ML-r²SCAN+rVV10 predicts that a (10-1)-oriented Ti3Ru2Se8 surface [C2] (from the bulk band edges) has an ionization potential of 5.23 eV. ML-r²SCAN with hybrid band edges predicts that amorphous Sn0.5Sc0.5O1.5N0.17 on monolayer MoTe2 (remark: a learned potential made the glass; this method failed a lab check) has an electron barrier of 0.15 eV.